A fitted model's guesses for materials that may not exist (not first-principles results)

We ran ML-r²SCANh on Na3SiTe3 (P2_1/c, no. 14) and found that its ε_inf is 5.06.
We ran ML-r²SCAN on O64TaV15Zn24 (Cm, no. 8) (remark: without LO-TO splitting) and found that its highest-frequency Γ mode without LO–TO splitting is 946 1/cm.
When amorphous silicon strontium oxynitride (Si0.65Sr0.35O0.522N0.752) is calculated with ML-r²SCAN with HSE06's shift (remark: a learned potential made the glass; this method failed a lab check), the predicted Tauc optical gap is 4.40 eV.
When orthorhombic bismuth metasilicate (100) on rhombohedral nickel titanate (0001) is calculated with ML-r²SCAN+rVV10 with HSE06 band edges, the valence-band edge of Bi2SiO5 above that of NiTiO3 is -0.41 eV.
We ran ML-r²SCAN on In2Na8Zn (C2/m, no. 12) and found that its E_f is -0.07 eV per atom.
We ran ML-r²SCAN on Hf3Tl4 (001) (Immm, no. 71) and found that its WF is 3.92 eV.
When Pd4Pt3V (Immm, no. 71) is calculated with ML-r²SCAN, the predicted band gap is 0.00 eV.
When AlPd6Se2 (I4mm, no. 107) is calculated with ML-r²SCAN+rVV10, the plasma energy ħω_p is 2.86 eV.
We ran ML-r²SCAN on Mn2N2OTi (Cmc2_1, no. 36) and found that its E_f is -1.42 eV per atom.
When tetragonal platinum(II) sulfide (110) on post-perovskite CaPtO3(110) is calculated with ML-r²SCAN+rVV10 with HSE06 band edges, the valence-band edge of PtS above that of CaPtO3 is 0.30 eV.
When an Y0.7Ge0.3O1.65/1L molybdenum disulfide gate stack is calculated with ML-r²SCAN with hybrid band edges (remark: a learned potential made the glass; this method failed a lab check), the conduction-band edge of Y0.7Ge0.3O1.65 above that of MoS2 is 2.76 eV.
When In3AcPu2S6 (C2/m) is calculated with ML-HSE, the predicted band gap is 1.50 eV.
When a neutral vacancy on the Ca sublattice in ordered Ba0.8Ca0.2O (I4/m, no. 87) (Ca-rich) is calculated with ML-r²SCAN, the formation energy E_f is 7.40 eV.
When iridium trifluoride (IrF3) (C2/m, no. 12) is calculated with ML-r²SCAN+rVV10 (remark: without LO-TO splitting), the highest-frequency Γ mode without LO–TO splitting is 583 1/cm.
We ran ML-r²SCAN+rVV10 on As4Ba3Hf2S11 (Pm, no. 6) and found that its shear modulus μ is 21.2 GPa.
We ran ML-r²SCAN on a dilute Ru dopant in face-centered cubic gold and found that its dissolution energy from the elemental solute is 1.41 eV.
We ran ML-r²SCAN on Hf-doped Cu at 700 K and found that its free energy of solute segregation to grain boundaries is -0.84 eV.
When AsGeNi2Ru4 (P4/mmm, no. 123) is calculated with ML-r²SCAN, the shear modulus μ is 95 GPa.
We ran ML-r²SCAN on MgAlON (Pca21) and found that its mean κ_lat at 300 K with no phonon–isotope scattering (r2SCAN phonon BTE) is 69 W m⁻¹ K⁻¹.
When W on Sb's site in Ba2InSbO6 (P21/c) is calculated with ML-HSE (remark: further charges may be stable), the ε(0/+1) − Ev is 2.90 eV.
We ran ML-HSE06 + SOC on In0.3125Al0.6875As0.9375Sb0.0625/In0.875Al0.125P, coherently strained to (001)-oriented In0.3125Ga0.6875Sb (remark: this method failed a lab check) and found that its conduction-band edge of In0.875Al0.125P above that of In0.3125Al0.6875As0.9375Sb0.0625 is -0.18 eV.
When CaP2Si (P4_12_12, no. 92) is calculated with ML-HSE, the predicted band gap is 1.79 eV.
When Os(0001) on KMgF3(110) (cubic perovskite structure) is calculated with ML-r²SCAN+rVV10 (remark: this method failed a lab check), the ideal work of separation is 0.62 J m-2.
We ran ML-HSE on the (100) surface of LiGe2N3 (Cmc21) (from the bulk band edges) and found that its IP is 7.32 eV.